# Approximate values from a learned model (not simulated directly)

At the ML-hybrid DFT (HSE06) level, Rb<sub>4</sub>RhPtAs<sub>4</sub> in #12 shows an estimated band gap of 0.28 eV. At the ML-r2SCAN with hybrid band edges level, amorphous La0.8Ti0.2O1.6 on InGaAs2 (remark: a learned potential made the glass; this method failed a lab check) shows an electron barrier of 2.85 eV.